Within ML-r²SCAN, Ca1 O4 Pt3 [Pm3̄n] is found to have a bulk modulus −V(∂P/∂V) of 208 GPa.
Within ML-r²SCAN, I5 Ir4 Ru1 [P6̄2c] is found to have a bulk modulus −V(∂P/∂V) of 39 GPa.
Within ML-r²SCAN, Al1 Bi1 C1 Sc4 [Cmcm] is found to have a bulk modulus −V(∂P/∂V) of 79 GPa.
Ba2 Cd1 Mn1 O4 [P3₁21] was studied in ML-r²SCAN, where its bulk modulus −V(∂P/∂V) equals 79 GPa.
Fr1 Li1 Pa12 Ru12 [I4/mmm] was studied in ML-r²SCAN, where its bulk modulus −V(∂P/∂V) equals 93 GPa.
Within ML-r²SCAN, CrRuGe6 [P4/mmm] is found to have a bulk modulus −V(∂P/∂V) of 116 GPa.
Within ML-r²SCAN, Sr2Ag4Sn3Sb [P-4m2] is found to have a bulk modulus −V(∂P/∂V) of 57 GPa.
Si3 Zr2 [Fmmm] was studied in ML-r²SCAN, where its bulk modulus −V(∂P/∂V) equals 133 GPa.
Within ML-r²SCAN, Sr3La6Hf6SnC7 [Imma] is found to have a bulk modulus −V(∂P/∂V) of 58 GPa.
SrOs2O4 [Pmma] was studied in ML-r²SCAN, where its bulk modulus −V(∂P/∂V) equals 163 GPa.
Within ML-r²SCAN, Y3Ga4PdPt3 [I-43m] is found to have a bulk modulus −V(∂P/∂V) of 121 GPa.
Within ML-r²SCAN, Ir6RhAl5 [Cmmm] is found to have a bulk modulus −V(∂P/∂V) of 259 GPa.